{"formula": "Ca4In2Ga2Se5S5", "sg": "Cmmm, orthorhombic", "xc": "ML-r²SCAN", "electronic permittivity by r2SCAN": 5.85}
{"formula": "ZrTe4Se3S", "sg": "R3m, rhombohedral", "xc": "ML-r²SCAN", "phonon-limited resistivity at 300 K [μΩ cm]": 122}